* amorphous Sb48Ge20S19Te13: ML-r2SCAN with HSE06's shift (remark: a learned potential made the glass; this method failed a lab check) estimated Tauc gap 0.33 eV
* amorphous Ge<sub>0.06</sub>Si<sub>0.19</sub>Te<sub>0.11</sub>Se<sub>0.64</sub>: ML-r2SCAN with HSE06's shift (remark: a learned potential made the glass; this method failed a lab check) estimated Tauc gap 1.56 eV
* amorphous 96.4SiO<sub>2</sub>–3.6Ta<sub>2</sub>O<sub>5</sub> (mol%): ML-r2SCAN with HSE06's shift (remark: a learned potential made the glass; this method failed a lab check) estimated Tauc gap 6.25 eV
* amorphous Zr<sub>0.44</sub>La<sub>0.29</sub>Nb<sub>0.27</sub>O<sub>1.99</sub>: ML-r2SCAN with HSE06's shift (remark: a learned potential made the glass; this method failed a lab check) estimated Tauc gap 4.60 eV
* amorphous InMgO<sub>x</sub>N<sub>y</sub> (In:Mg = 79:21, O:N = 78:22): ML-r2SCAN with HSE06's shift (remark: a learned potential made the glass; this method failed a lab check) estimated Tauc gap 1.90 eV
* amorphous La<sub>0.56</sub>Pb<sub>0.18</sub>Hf<sub>0.18</sub>Ta<sub>0.08</sub>O<sub>1.58</sub>: ML-r2SCAN with HSE06's shift (remark: a learned potential made the glass; this method failed a lab check) estimated Tauc gap 3.63 eV
* amorphous Nb<sub>0.49</sub>Si<sub>0.38</sub>Ti<sub>0.13</sub>O<sub>2.245</sub>: ML-r2SCAN with HSE06's shift (remark: a learned potential made the glass; this method failed a lab check) estimated Tauc gap 4.40 eV
* amorphous Zr<sub>0.33</sub>Nb<sub>0.3</sub>Sc<sub>0.24</sub>Y<sub>0.13</sub>O<sub>1.965</sub>: ML-r2SCAN with HSE06's shift (remark: a learned potential made the glass; this method failed a lab check) estimated Tauc gap 4.50 eV
* amorphous Sr<sub>0.42</sub>Al<sub>0.36</sub>Hf<sub>0.22</sub>O<sub>1.4</sub>: ML-r2SCAN with HSE06's shift (remark: a learned potential made the glass; this method failed a lab check) estimated Tauc gap 5.36 eV
* amorphous Ta<sub>0.82</sub>Sc<sub>0.18</sub>O<sub>2.32</sub>: ML-r2SCAN with HSE06's shift (remark: a learned potential made the glass; this method failed a lab check) estimated Tauc gap 4.72 eV
* amorphous SiYBO<sub>x</sub>N<sub>y</sub> (Si:Y:B = 46:31:23, O:N = 50:50): ML-r2SCAN with HSE06's shift (remark: a learned potential made the glass; this method failed a lab check) estimated Tauc gap 4.48 eV
* amorphous Ti<sub>0.6</sub>In<sub>0.37</sub>S<sub>0.03</sub>: ML-r2SCAN with HSE06's shift (remark: a learned potential made the glass; this method failed a lab check) estimated Tauc gap 2.39 eV
* amorphous SiMgO<sub>x</sub>N<sub>y</sub> (Si:Mg = 87:13, O:N = 60:40): ML-r2SCAN with HSE06's shift (remark: a learned potential made the glass; this method failed a lab check) estimated Tauc gap 5.32 eV
* amorphous AlHfO<sub>x</sub>N<sub>y</sub> (Al:Hf = 57:43, O:N = 94:6): ML-r2SCAN with HSE06's shift (remark: a learned potential made the glass; this method failed a lab check) estimated Tauc gap 5.04 eV
* amorphous La<sub>0.79</sub>Zr<sub>0.16</sub>Bi<sub>0.05</sub>O<sub>1.58</sub>: ML-r2SCAN with HSE06's shift (remark: a learned potential made the glass; this method failed a lab check) estimated Tauc gap 4.29 eV
* amorphous Sn<sub>0.51</sub>In<sub>0.14</sub>Ge<sub>0.22</sub>Sb<sub>0.13</sub>: ML-r2SCAN with HSE06's shift (remark: a learned potential made the glass; this method failed a lab check) estimated Tauc gap 0.27 eV